Surrogate-model predictions

Calculations on a V₂C(110)/CdAs₂O₆(101̄0) stack with ML-r2SCAN+rVV10 (remark: this method failed a lab check: work of separation) yield a work of separation of 4.68 J/m².

Calculations on a Cu(110)/CaWO₄(101) stack with ML-r2SCAN+rVV10 (remark: this method failed a lab check: work of separation) yield a work of separation of 0.8 J/m².

With ML-r2SCAN+rVV10, we obtain for an AgLaOS(001)/InAs(100) stack a work of separation of 1.6 J/m².

With ML-r2SCAN+rVV10, we obtain for a W₂B(001)/SrTiO₃(100) stack (remark: this method failed a lab check: work of separation) a work of separation of 4.01 J/m².

Calculations on a Pd(110)/Rh(111) stack with ML-r2SCAN+rVV10 yield a work of separation of 3.66 J/m².

With ML-r2SCAN+rVV10, we obtain for a HoMg(110)/PdGe(111) stack a work of separation of 2.94 J/m².

With ML-r2SCAN+rVV10, we obtain for La(001) on rutile-structured TiO₂(101) (remark: this method failed a lab check: a work of adhesion's change between two substrates) a work of separation of 2.2 J/m².

With ML-r2SCAN+rVV10, we obtain for I4/mmm SrGa4(101) on Fm-3m K2S(110) (remark: this method failed a lab check: work of separation) a work of separation of 0.79 J/m².

Calculations on a NiO(100)/Mg₃NF₃(100) stack with ML-r2SCAN+rVV10 yield a work of separation of 2.27 J/m².

Calculations on a BAs(100)/TbN(100) stack with ML-r2SCAN+rVV10 yield a work of separation of 2.37 J/m².

Calculations on a SrSn₂As₂(0001)/TlInS₂(0001) stack with ML-r2SCAN+rVV10 (remark: this method failed a lab check: work of separation) yield a work of separation of 0.31 J/m².

With ML-r2SCAN+rVV10, we obtain for a NiB(111)/TbHg(110) stack a work of separation of 2.82 J/m².

Calculations on a TiO₂(101) [I4₁/amd]/RbLuSe₂(0001) stack with ML-r2SCAN+rVV10 yield a work of separation of 0.36 J/m².

Calculations on P63/mmc Ti2AlC(0001) on Fm-3m NaCl(100) with ML-r2SCAN+rVV10 (remark: this method failed a lab check: work of separation) yield a work of separation of 0.6 J/m².

With ML-r2SCAN+rVV10, we obtain for P63/mmc Ru(0001) on P-62m NaO(0001) (remark: this method failed a lab check: work of separation) a work of separation of 1.57 J/m².

Calculations on a Ni₂In₃(101̄0)/KF(100) stack with ML-r2SCAN+rVV10 (remark: this method failed a lab check: work of separation) yield a work of separation of 0.33 J/m².